These calculated values have been blurred a little, so none is exact

crystal & symmetry & system & functional & E$_{bind}$ (Fermi energy at the conduction band edge, > 0 is attractive) [eV] \\
\hline
bixbyite indium(III) oxide & Ia-3, No. 206 & N$_{O}$–V$_{O}$ center & approximate HSE06 & 1.11 \\